# Predictions of a model fitted to DFT for real and hypothetical materials

Formula	Symmetry	Method	Remark	Result
amorphous yttrium silicon hafnium oxide (Si/(Y+Si+Hf) = 0.37, Hf/(Y+Si+Hf) = 0.17)	-	ML-r2SCAN+rVV10	a learned potential made the glass	ΔE_form -3.5 eV per atom
Ba2FeGeO6	Fm-3m	ML-r2SCAN+U	-	Drude plasma frequency 1.9 eV